Estimates from a network trained on simulations.

H₈N₆S₃Sn₈ (P1, triclinic)
functional: ML-r2SCAN+rVV10
effective mass of electrons: 0.49 m_0

CaCrCs₂F₉ (P4₂/mmc, tetragonal)
functional: ML-r2SCAN+U and HSE06
electronic dielectric constant: 2.39

P63/mmc MoSe2(0001) on Pnma SrSnO3(010)
functional: ML-r2SCAN+rVV10 with HSE06 band edges
VBM of MoSe₂ relative to SrSnO₃: 1.30 eV

Ag₄LuMg₈Sc₃Se₁₆ (C2/c, monoclinic)
functional: ML-G0W0 with spin-orbit coupling
estimated electronic band gap: 2.40 eV